According to ML-r2SCAN meta-GGA, a V₅Sb₄(100) slab (I4/m, tetragonal) has a WF of 4.61 eV.

At the ML-r²SCAN, quasi-harmonic to first order level, Sc4W4C7 (R3m) shows a mean linear thermal expansion coefficient at 300 K from r2SCAN of 5.2 ppm/°C.